Predictions of a model fitted to DFT for real and hypothetical materials (not calculations):

We ran ML-HSE06 with spin–orbit coupling on the In₀.₅₆₂₅Ga₀.₄₃₇₅As–In₀.₂₅Ga₀.₇₅P heterointerface on a (001) InP substrate (remark: this method failed a lab check) and found that its electron barrier from the first layer into the second is 0.53 eV. We ran ML-HSE06 with spin–orbit coupling on the In₀.₁₈₇₅Ga₀.₈₁₂₅N–Al₀.₇₅Ga₀.₂₅N heterointerface on a (10−10) GaN substrate (remark: this method failed a lab check) and found that its electron barrier from the first layer into the second is 1.25 eV. When the In₀.₆₈₇₅Al₀.₀₆₂₅Ga₀.₂₅As–AlAs₀.₉₃₇₅Sb₀.₀₆₂₅ heterointerface on a (001) InP substrate is calculated with ML-HSE06 with spin–orbit coupling (remark: this method failed a lab check), the electron barrier from the first layer into the second is 0.66 eV. When the AlAs₀.₂₅Sb₀.₇₅–Hg₀.₀₆₂₅Zn₀.₉₃₇₅Te heterointerface on a (001) GaSb substrate is calculated with ML-HSE06 with spin–orbit coupling (remark: this method failed a lab check), the electron barrier from the first layer into the second is 0.11 eV. We ran ML-HSE06 with spin–orbit coupling on the In₀.₉₃₇₅Ga₀.₀₆₂₅As₀.₉₃₇₅Sb₀.₀₆₂₅–Al₀.₉₃₇₅Ga₀.₀₆₂₅Sb heterointerface on a (001) GaSb substrate (remark: this method failed a lab check) and found that its electron barrier from the first layer into the second is 1.41 eV. We ran ML-HSE06 with spin–orbit coupling on the In₀.₈₁₂₅Ga₀.₁₈₇₅As–In₀.₆₂₅Al₀.₁₂₅Ga₀.₂₅As₀.₀₆₂₅P₀.₉₃₇₅ heterointerface on a (001) CdSe substrate (remark: this method failed a lab check) and found that its electron barrier from the first layer into the second is 0.60 eV. We ran ML-HSE06 with spin–orbit coupling on Ge0.9375Sn0.0625/Si0.9375Sn0.0625 on Si0.5Ge0.5(001) (remark: this method failed a lab check) and found that its electron barrier from the first layer into the second is -0.48 eV. When the In₀.₁₈₇₅Ga₀.₈₁₂₅Sb–In₀.₃₁₂₅Ga₀.₆₈₇₅As₀.₀₆₂₅Sb₀.₉₃₇₅ heterointerface on a (001) GaSb substrate is calculated with ML-HSE06 with spin–orbit coupling (remark: this method failed a lab check), the electron barrier from the first layer into the second is -0.09 eV. We ran ML-HSE06 with spin–orbit coupling on the GaP–In₀.₅₆₂₅Al₀.₃₁₂₅Ga₀.₁₂₅As₀.₅Sb₀.₅ heterointerface on a (001) InAs substrate (remark: this method failed a lab check) and found that its electron barrier from the first layer into the second is 0.38 eV. When the InP–In₀.₆₈₇₅Al₀.₃₁₂₅As₀.₇₅P₀.₂₅ heterointerface on a (001) InSb substrate is calculated with ML-HSE06 with spin–orbit coupling (remark: this method failed a lab check), the electron barrier from the first layer into the second is 0.07 eV. When the In₀.₅Ga₀.₅As₀.₉₃₇₅Sb₀.₀₆₂₅–AlAs heterointerface on a (001) InP substrate is calculated with ML-HSE06 with spin–orbit coupling (remark: this method failed a lab check), the electron barrier from the first layer into the second is 0.61 eV. When the Al₀.₈₁₂₅Ga₀.₁₈₇₅As₀.₆₈₇₅P₀.₃₁₂₅–Al₀.₁₈₇₅Ga₀.₈₁₂₅As₀.₆₂₅P₀.₃₇₅ heterointerface on a (001) AlAs₀.₄₃₇₅P₀.₅₆₂₅ substrate is calculated with ML-HSE06 with spin–orbit coupling (remark: this method failed a lab check), the electron barrier from the first layer into the second is 0.33 eV. When the Si₀.₀₃₁₂₅Ge₀.₉₆₈₇₅–AlAs heterointerface on a (001) GaAs substrate is calculated with ML-HSE06 with spin–orbit coupling (remark: this method failed a lab check), the electron barrier from the first layer into the second is -0.04 eV. When the AlAs₀.₆₈₇₅Sb₀.₃₁₂₅–In₀.₃₇₅Al₀.₄₃₇₅Ga₀.₁₈₇₅As heterointerface on a (001) AlAs₀.₄₃₇₅Sb₀.₅₆₂₅ substrate is calculated with ML-HSE06 with spin–orbit coupling (remark: this method failed a lab check), the electron barrier from the first layer into the second is -0.34 eV. We ran ML-HSE06 with spin–orbit coupling on the In₀.₁₈₇₅Al₀.₈₁₂₅As–GaAs heterointerface on a (001) InP substrate (remark: this method failed a lab check) and found that its electron barrier from the first layer into the second is -0.52 eV. We ran ML-HSE06 with spin–orbit coupling on the AlAs₀.₄₃₇₅P₀.₅₆₂₅–AlAs₀.₁₂₅P₀.₆₈₇₅Sb₀.₁₈₇₅ heterointerface on a (001) GaAs substrate (remark: this method failed a lab check) and found that its electron barrier from the first layer into the second is 0.02 eV. When ZnS0.375Se0.625/In0.125Ga0.875As0.75P0.25 on GaAs(001) is calculated with ML-HSE06 with spin–orbit coupling (remark: this method failed a lab check), the electron barrier from the first layer into the second is -0.15 eV. When In0.8125Al0.1875P/In0.0625Al0.3125Ga0.625As on In0.625Ga0.375P(001) is calculated with ML-HSE06 with spin–orbit coupling (remark: this method failed a lab check), the electron barrier from the first layer into the second is 0.04 eV. We ran ML-HSE06 with spin–orbit coupling on the GaAs–Si₀.₁₂₅Ge₀.₈₇₅ heterointerface on a (001) Ge substrate (remark: this method failed a lab check) and found that its electron barrier from the first layer into the second is 0.04 eV. We ran ML-HSE06 with spin–orbit coupling on the Si₀.₉₀₆₂₅Sn₀.₀₉₃₇₅–Si₀.₆₈₇₅Ge₀.₂₈₁₂₅Sn₀.₀₃₁₂₅ heterointerface on a (001) Ge substrate (remark: this method failed a lab check) and found that its electron barrier from the first layer into the second is 0.09 eV. We ran ML-HSE06 with spin–orbit coupling on the AlAs₀.₆₂₅P₀.₃₇₅–MgS heterointerface on a (001) GaAs substrate (remark: this method failed a lab check) and found that its electron barrier from the first layer into the second is 0.40 eV. We ran ML-HSE06 with spin–orbit coupling on the GaAs₀.₁₈₇₅Sb₀.₈₁₂₅–In₀.₄₃₇₅Al₀.₁₈₇₅Ga₀.₃₇₅As heterointerface on a (001) GaAs substrate (remark: this method failed a lab check) and found that its electron barrier from the first layer into the second is -0.34 eV. When In0.3125Al0.3125Ga0.375As0.625Sb0.375/In0.625Al0.375As on InAs(110) is calculated with ML-HSE06 with spin–orbit coupling (remark: this method failed a lab check), the electron barrier from the first layer into the second is -0.17 eV. We ran ML-HSE06 with spin–orbit coupling on the Si₀.₂₁₈₇₅Ge₀.₇₈₁₂₅–Si₀.₅₃₁₂₅Ge₀.₄₆₈₇₅ heterointerface on a (001) Si₀.₉₀₆₂₅Ge₀.₀₉₃₇₅ substrate (remark: this method failed a lab check) and found that its electron barrier from the first layer into the second is -0.12 eV. When the Ge₀.₈₇₅Sn₀.₁₂₅–In₀.₀₆₂₅Al₀.₃₇₅Ga₀.₅₆₂₅P heterointerface on a (110) Ge substrate is calculated with ML-HSE06 with spin–orbit coupling (remark: this method failed a lab check), the electron barrier from the first layer into the second is 0.32 eV. We ran ML-HSE06 with spin–orbit coupling on the Al₀.₁₂₅Ga₀.₈₇₅N–In₀.₂₅Ga₀.₇₅N heterointerface on a (0001) In₀.₁₂₅Al₀.₈₇₅N substrate (remark: this method failed a lab check) and found that its electron barrier from the first layer into the second is -0.83 eV. When the In₀.₀₆₂₅Al₀.₆₈₇₅Ga₀.₂₅As–InAs₀.₂₅P₀.₇₅ heterointerface on a (110) Zn₀.₁₈₇₅Mg₀.₈₁₂₅S substrate is calculated with ML-HSE06 with spin–orbit coupling (remark: this method failed a lab check), the electron barrier from the first layer into the second is -0.48 eV. When the In₀.₀₆₂₅Al₀.₅Ga₀.₄₃₇₅As₀.₁₈₇₅Sb₀.₈₁₂₅–In₀.₁₈₇₅Al₀.₈₁₂₅As heterointerface on a (110) GaSb substrate is calculated with ML-HSE06 with spin–orbit coupling (remark: this method failed a lab check), the electron barrier from the first layer into the second is -0.45 eV. When the In₀.₁₂₅Ga₀.₈₇₅As–In₀.₉₃₇₅Al₀.₀₆₂₅As₀.₅P₀.₅ heterointerface on a (001) InP substrate is calculated with ML-HSE06 with spin–orbit coupling (remark: this method failed a lab check), the electron barrier from the first layer into the second is 0.04 eV. When Al0.75Ga0.25Sb/In0.6875Al0.3125As0.75Sb0.25 on GaSb(110) is calculated with ML-HSE06 with spin–orbit coupling (remark: this method failed a lab check), the electron barrier from the first layer into the second is -0.98 eV. We ran ML-HSE06 with spin–orbit coupling on the Hg₀.₅₆₂₅Zn₀.₄₃₇₅S–ZnS₀.₃₇₅Se₀.₆₂₅ heterointerface on a (001) Si₀.₂₅Ge₀.₇₅ substrate (remark: this method failed a lab check) and found that its electron barrier from the first layer into the second is 1.21 eV. We ran ML-HSE06 with spin–orbit coupling on the In₀.₃₇₅Al₀.₆₂₅Sb–In₀.₈₇₅Ga₀.₁₂₅As heterointerface on a (001) InAs₀.₄₃₇₅Sb₀.₅₆₂₅ substrate (remark: this method failed a lab check) and found that its electron barrier from the first layer into the second is -1.46 eV.